Learned estimates of DFT results for real and hypothetical materials:

When bilayer Bi2SeI2 is calculated with ML-r2SCAN+rVV10 (remark: this method failed a lab check), the work of separation is 0.226 J/m2.
When the (011) surface of TiTa6Mo5 in Cmmm is calculated with ML-r2SCAN+rVV10, the vacuum work function is 4.02 eV.
When PrInTe2 in R-3m is calculated with ML-DFT-HSE06 (remark: without LO-TO splitting), the ω_max(Γ) is 142 1/cm.
We ran ML-DFT-r2SCAN on Sc3MnPt4 in P4/mmm and found that its resistivity ρ at 300 K is 15.6 micro-ohm cm.
When Sc2ZrRu in Fm-3m is calculated with ML-DFT-r2SCAN, the B0 is 102 GPa.
We ran ML-DFT-r2SCAN on CsK3In3Si4Te14(010) surface in Cm and found that its specific surface energy is 0.17 J/m2.
When PbGa8Si7O28 in P1 is calculated with ML-DFT-r2SCAN, the B0 is 127 GPa.
When Bi14WO24 in I4/m is calculated with ML-DFT-r2SCAN, the ΔHf is -1.38 eV per atom.
When I-42d CuAlS2(110) covered by P-3m1 AgScSe2(10-10) is calculated with ML-r2SCAN+rVV10 (remark: this method failed a lab check), the work of separation is 0.72 J/m2.
We ran ML-DFT-r2SCAN on Zr6Sc2MnV3Fe12 in Pmn21 and found that its ΔHf is -0.07 eV per atom.
We ran ML-DFT-r2SCAN on the ZrB12/Ge(001) contact and found that its areal energy density of the interface is 1.51 J/m2.
When CaCo2(PO4)2 in P21/c is calculated with ML-r2SCAN+U, the hole effective mass is 18.2 m0.
When KNa3(N3)4(110) surface in P422 is calculated with ML-DFT-r2SCAN, the VBM depth below vacuum is 5.06 eV.
We ran ML-r2SCAN+U on CuHBS3O12 in P-1 (remark: without LO-TO splitting) and found that its ω_max(Γ) is 2825 1/cm.
When interstitial germanium (Ge_i) in pyrochlore thulium pyrogermanate (at the defect's most favorable μ limit) is calculated with ML-r2SCAN with HSE06 band edges (remark: further charges may be stable), the defect formation energy with EF halfway between the VBM and CBM is 4.73 eV.
We ran ML-r2SCAN with HSE06 band edges on the Mo5Si3/AlAs(001) contact (remark: this method failed a lab check) and found that its φBn is 0.90 eV.